compound  space group  case  method  ionisation energy [eV]
AsSe2  P21  (101) surface, from the bulk band edges  ML-HSE06  5.69
monoclinic FrCrP2S7  C2, No. 5  (20-1)-oriented surface, from the bulk band edges  ML-r2SCAN+rVV10  5.52
monoclinic Mn4In4Se5S5  Cm, No. 8  (112)-oriented surface, from the bulk band edges  ML-r2SCAN  5.33
monoclinic WMoTe4  Pm, No. 6  (012)-oriented surface, from the bulk band edges  ML-HSE06  5.00
rhombohedral MnSF6  R-3, No. 148  (01-12)-oriented surface, from the bulk band edges  ML-r2SCAN+U  7.94
monoclinic C6H16Ag2Br4As2  P21/c, No. 14  (100)-oriented surface, from the bulk band edges  ML-r2SCAN+rVV10  5.99
orthorhombic BaYAgS3  Cmcm, No. 63  (110)-oriented surface, from the bulk band edges  ML-r2SCAN+rVV10  4.91
triclinic Rb3GeO3(NH2)  P-1, No. 2  (01-1)-oriented surface, from the bulk band edges  ML-r2SCAN  3.59
monoclinic KFe(SO4)F  C2/c, No. 15  (11-1)-oriented surface, from the bulk band edges  ML-r2SCAN+U+rVV10  4.91
Tl2HfSe3  P21/m  (001) surface, from the bulk band edges  ML-r2SCAN+rVV10  3.93
trigonal Rb2KMg2F7  P-3m1, No. 164  (0001)-oriented surface, from the bulk band edges  ML-HSE06  7.72
monoclinic Cs2PaPu2Se6  C2/m, No. 12  (11-1)-oriented surface, from the bulk band edges  ML-r2SCAN+rVV10  3.54
hexagonal Sc5C3N  P63mc, No. 186  (10-10)-oriented surface, from the bulk band edges  ML-HSE06  3.27
monoclinic KFeGaF6  C2/c, No. 15  (101)-oriented surface, from the bulk band edges  ML-r2SCAN+U  5.30
trigonal CaBi2O6  P-31m, No. 162  (0001)-oriented surface, from the bulk band edges  ML-r2SCAN  6.44
monoclinic LaMoO4F  P21/c, No. 14  (131)-oriented surface, from the bulk band edges  ML-r2SCAN  8.03
Mg4Te3S  I-42m  (110) surface, from the bulk band edges  ML-r2SCAN+rVV10  6.19
monoclinic NaLa2OsO6  P21/c, No. 14  (001)-oriented surface, from the bulk band edges  ML-r2SCAN  2.62
Ba2ZrSe4  I4/mmm  (101) surface, from the bulk band edges  ML-r2SCAN+rVV10  4.81
tetragonal LiBeP  P4/nmm, No. 129  (001)-oriented surface, from the bulk band edges  ML-r2SCAN  3.18
tetragonal HLaTiO4  P4/nmm, No. 129  (102)-oriented surface, from the bulk band edges  ML-HSE06  6.95
C10H18Cl2N2O4Zn  C2/c  (11-3) surface, from the bulk band edges  ML-HSE06  7.29
hexagonal W7Se6S8  P-62c, No. 190  (11-22)-oriented surface, from the bulk band edges  ML-HSE06  5.31
orthorhombic K2MoF5  Pnma, No. 62  (201)-oriented surface, from the bulk band edges  ML-HSE06  5.03
rhombohedral Ni3PdO8  R-3m, No. 166  (0001)-oriented surface, from the bulk band edges  ML-r2SCAN  7.97
C4H4Li2O6  P-1  (010) surface, from the bulk band edges  ML-HSE06  7.37
tetragonal ZnGa2S4  I-4, No. 82  (100)-oriented surface, from the bulk band edges  ML-r2SCAN  7.40
LaTiSbS6  P1  (1-11) surface, from the bulk band edges  ML-HSE06  6.35
monoclinic Sr2V3O8(OH)  P21/m, No. 11  (001)-oriented surface, from the bulk band edges  ML-r2SCAN+U  5.17
monoclinic Mg9In4As6P4  P21/c, No. 14  (001)-oriented surface, from the bulk band edges  ML-r2SCAN+rVV10  4.31
Sn2Nb2O7  Cc  (010) surface, from the bulk band edges  ML-r2SCAN+U  5.74
monoclinic GaBi2TeP4S12  Cm, No. 8  (010)-oriented surface, from the bulk band edges  ML-HSE06  6.18